ML estimates for known or invented materials

formula	space group	functional	result
Cs4CaMn3F12	Im-3m	ML-r2SCAN+U shifted to the HSE06 gap	direct absorption onset at α = 10 μm⁻¹ 7.94 eV
AlMnO4	I41/amd	ML-r2SCAN+U	mh* (DOS) 3.27 m₀
BaCdGeTe4	Ama2	ML-r2SCAN+D4	magnetic moment 0.000 μB/atom
Y4AsS4	I4/m	ML-DFT-r2SCAN	optical absorption per unit volume of a small spherical particle in water between 400 and 700 nm 7.89 μm²/μm³
Ti2RhBiSi	C2/m	ML-DFT-r2SCAN	electronic density of states at the Fermi level N(EF) 0.571 per eV per atom
MgNbF6(10-2) surface	C2/m	ML-DFT-r2SCAN	estimated forbidden gap width at the crystal surface 0.31 eV
Ti3Si7Mo5W	P-31c	ML-DFT-r2SCAN	root-mean-square Fermi velocity 2.58 ×10⁵ m/s
Ag15Ga7Al8O27(NH)(OH)F3	P1	ML-DFT-HSE06	estimated Eg^dir 2.18 eV